A machine-learned model estimated all of the following values to approximate the stated functional; they are not calculations or measurements. Some random noise has been added.

Our surrogate r2SCAN estimate of the interfacial segregation energy (energy at the preferred interface site, taking the semiconductor interior as zero) for interstitial F at the Rh2Ge/Si(001) interface (remark: an idealized interface) is about -1.7 eV.
We report the surrogate r2SCAN segregation energy per atom (most stable interface position minus a position inside the semiconductor) for the P_Ge substitutional defect sitting between the PtSi film and the Ge(111) surface (remark: an idealized interface) as about -1.3 eV.
Based on surrogate r2SCAN, the dopant segregation energy for Pd at an interstitial site at the buried interface of CuGa2 (relaxed from COD 1524302)-covered SiGe(001) (remark: an idealized interface) is estimated at -2.2 eV.
Note that the surrogate r2SCAN dopant segregation energy (positive if the dopant prefers the semiconductor interior to every interface site) for Au at an interstitial site sitting between the NiGa film and the Ge(001) surface (remark: an idealized interface) is -2.3 eV.
For an extra Ag atom between lattice sites at the interface between amorphous Si0.9Ge0.1O2 and Si(001) (remark: an idealized interface; a learned potential made the glass), the segregation energy (negative when the best interface site is more stable than a site inside the semiconductor) expected from surrogate r2SCAN is -2.6 eV.
The surrogate r2SCAN data give the minimum segregation energy (interface minus semiconductor interior, at the most favourable site) for the B_i defect placed at the Mo3Si (A15)-on-Si(110) interface (remark: an idealized interface) as about -4.0 eV.
Based on surrogate r2SCAN, the best-site segregation energy (interface minus semiconductor interior) for Be occupying one Si site at the Si(111) face beneath a layer of Ru (remark: an idealized interface) is estimated at -1.71 eV.
In this work, the dopant segregation energy (positive if the dopant prefers the semiconductor interior to every interface site) for the Ru_i defect at an interface site in the Nb3Ge/Ge(110) stack (remark: an idealized interface) at the surrogate r2SCAN level is -3.3 eV.
In this work, the segregation energy (negative when the best interface site is more stable than a site inside the semiconductor) for interstitial Sc placed at the Cd-on-Si(001) interface (remark: an idealized interface) at the surrogate r2SCAN level is -1.96 eV.
The surrogate r2SCAN interface segregation energy (referenced to the dopant inside the semiconductor, negative if the best interface site attracts it) for the Sb_Si substitutional defect at the boundary between SiGe(110) and a film of Ti (hcp) (remark: an idealized interface) is -1.4 eV.
The segregation energy (energy change on moving the dopant from inside the semiconductor to its most stable interface site) obtained with surrogate r2SCAN for interstitial H at the junction of Cd and Ge(001) (remark: an idealized interface) is -0.8 eV.
The segregation energy (minimum dopant energy over interface sites minus its energy within the semiconductor) for Be on the Si sublattice at the interface of Si(001) with an overlayer of LaGe (relaxed from COD 7222537) (remark: an idealized interface), according to surrogate r2SCAN, is -1.7 eV.
For reference, the surrogate r2SCAN interfacial dopant segregation energy for the Se_Si substitutional defect at the junction of Ni5Ga3 and Si(001) (remark: an idealized interface) is -1.1 eV.
The value we adopt for the surrogate r2SCAN interfacial dopant segregation energy of amorphous Sn0.6Zn0.4O1.6 on Si(001) with Sb at a site normally held by Si at the interface (remark: an idealized interface; a learned potential made the glass) is -1.2 eV.
The value we adopt for the surrogate r2SCAN segregation energy (energy change on moving the dopant from inside the semiconductor to its most stable interface site) of the Ni_i defect at the interface of Ge(110) with an overlayer of V3Pd (relaxed from COD 1523039) (remark: an idealized interface) is -1.2 eV.
If surrogate r2SCAN is used for the In_Si substitutional defect placed at the PdH-on-Si(111) interface (remark: an idealized interface), the resulting bulk-to-interface segregation energy is -2.0 eV.
